Machine-learning estimates, not calculations

Compound & Theory & Remark & Work of separation [J/m^2] \\
\hline
P-6m2 NbN(10-11) on I41/amd Sn(101) & surrogate r²SCAN+rVV10 & - & 2.62 \\
tetragonal Ni3P(110)/cubic TaC(100) junction & surrogate r²SCAN+rVV10 & - & 2.38 \\
Sr(111) on IrO2(101) (rutile structure) & surrogate r²SCAN+rVV10 & this method has passed no lab check, and failed one on pairs that react & 3.16 \\
P42/mnm GeO2(100) on Pna21 LiB3O5(100) & surrogate r²SCAN+rVV10 & - & 1 \\